Surrogate-model predictions

Task: estimate the ML-estimated r2SCAN+rVV10 result for P21/c MoO2(100) on Pm-3m LuPd(110).
Answer: work of separation 2.68 J m⁻²

Q: What does ML-estimated r2SCAN+rVV10 give for Ti (10$\bar{1}$0) deposited on Na (100)?
A: The work of separation is 1.14 J m⁻².

Task: estimate the ML-estimated r2SCAN+rVV10 result for Ir (111) deposited on CrB$_4$ (100).
Answer: work of separation 4.78 J m⁻²

Task: estimate the ML-estimated r2SCAN+rVV10 result for TiAl$_3$ (112) deposited on BaMoO$_3$ (100).
Answer: work of separation 2.15 J m⁻²

Task: estimate the ML-estimated r2SCAN+rVV10 result for Pm-3m SmRh(111) on P-3m1 Ge2Sb2Te5(0001) (remark: this method failed a lab check: work of separation).
Answer: work of separation 2.11 J m⁻²

Q: What does ML-estimated r2SCAN+rVV10 give for Au (100) deposited on CdSnP$_2$ (110) (remark: this method failed a lab check: work of separation)?
A: The work of separation is 1.58 J m⁻².

Q: What does ML-estimated r2SCAN+rVV10 give for Ta$_5$Ge$_3$ (101) deposited on Ni (100)?
A: The work of separation is 4.47 J m⁻².

Q: What does ML-estimated r2SCAN+rVV10 give for ScN (100) deposited on ZnO (0001)A?
A: The work of separation is 2.04 J m⁻².

Q: What does ML-estimated r2SCAN+rVV10 give for cubic CuI (110) deposited on cubic BN (110)?
A: The work of separation is 0.27 J m⁻².

Q: What does ML-estimated r2SCAN+rVV10 give for TiGe$_2$ (010) deposited on hexagonal C (0001)?
A: The work of separation is 0.38 J m⁻².

Q: What does ML-estimated r2SCAN+rVV10 give for CrB$_4$ (100) deposited on MnPd (001)?
A: The work of separation is 5.36 J m⁻².

Task: estimate the ML-estimated r2SCAN+rVV10 result for Fd-3m SrPd2(110) on Fd-3m Ge(110) (remark: this method failed a lab check: work of separation).
Answer: work of separation 2.46 J m⁻²

Q: What does ML-estimated r2SCAN+rVV10 give for Y$_2$Ge$_2$O$_7$ (001) deposited on RuGe (100)?
A: The work of separation is 1.11 J m⁻².

Q: What does ML-estimated r2SCAN+rVV10 give for PdHg (101) deposited on Lu (10$\bar{1}$0)?
A: The work of separation is 3.23 J m⁻².

Task: estimate the ML-estimated r2SCAN+rVV10 result for Pa (110) deposited on HfSe$_3$ (001) (remark: this method failed a lab check: work of separation).
Answer: work of separation 2.18 J m⁻²

Q: What does ML-estimated r2SCAN+rVV10 give for PtSb (10$\bar{1}$0) deposited on LaPd$_3$ (100)?
A: The work of separation is 2.46 J m⁻².

Task: estimate the ML-estimated r2SCAN+rVV10 result for P63/mmc Ru(0001) on Pnma TaVO5(101) (remark: this method failed a lab check: work of separation).
Answer: work of separation 1.02 J m⁻²

Q: What does ML-estimated r2SCAN+rVV10 give for Imm2 Cu2SnTe3(010) on Fd-3m La2Zr2O7(110) (remark: this method failed a lab check: work of separation)?
A: The work of separation is 0.37 J m⁻².

Q: What does ML-estimated r2SCAN+rVV10 give for the Be (0001)–K-terminated KMgF$_3$ (001) interface (remark: this method failed a lab check: a work of adhesion's change between two substrates)?
A: The work of separation is 0.27 J m⁻².

Q: What does ML-estimated r2SCAN+rVV10 give for Pm-3m TmTl(100) on Fm-3m TaC(100)?
A: The work of separation is 2.66 J m⁻².

Task: estimate the ML-estimated r2SCAN+rVV10 result for Ta (110) deposited on YN (100) (remark: this method failed a lab check: work of separation).
Answer: work of separation 2.38 J m⁻²

Q: What does ML-estimated r2SCAN+rVV10 give for NbPd$_3$ (101) deposited on YZn (100)?
A: The work of separation is 3.71 J m⁻².

Task: estimate the ML-estimated r2SCAN+rVV10 result for V$_2$AlC (0001) deposited on As$_2$Se$_3$ (010) (remark: this method failed a lab check: work of separation).
Answer: work of separation 3.29 J m⁻²

Q: What does ML-estimated r2SCAN+rVV10 give for NaInS$_2$ (10$\bar{1}$4) deposited on Mg$_2$Ge (111)?
A: The work of separation is 0.83 J m⁻².